(112)-oriented Cu7In8NaSe16 surface in #82; ML-r²SCAN; γ_surf 0.4 J m⁻²
(103)-oriented Li2Ti6Zn surface in #139; ML-r2SCAN+rVV10; γ_surf 1.7 J m⁻²
(1-10)-oriented BiGa4Mo3Ti4 surface in #2; ML-r²SCAN; γ_surf 1.6 J m⁻²
(100)-oriented Rh4Sc surface in #87; ML-r²SCAN; γ_surf 2.3 J m⁻²
(221)-oriented Al4Pt2Th surface in #136; ML-r²SCAN; γ_surf 1.6 J m⁻²
Zr5Sb in C2/m, (023) surface; ML-RPBE; γ_surf 1.3 J m⁻²
(10-11)-oriented BiCaMnO6 surface in #149; ML-r2SCAN+U; γ_surf 0.6 J m⁻²
(310)-oriented CaCuN surface in #216; ML-r²SCAN; γ_surf 1.0 J m⁻²
(010)-oriented C10H17 surface in #2; ML-r²SCAN; γ_surf 0.0 J m⁻²
Ca2CoPdN in P4/mmm, (103) surface; ML-r²SCAN; γ_surf 1.1 J m⁻²
(001)-oriented La2Pd5Sn3 surface in #72; ML-r²SCAN; γ_surf 1.1 J m⁻²
(010)-oriented Ho2PbS5Zn surface in #14; ML-r²SCAN; γ_surf 0.6 J m⁻²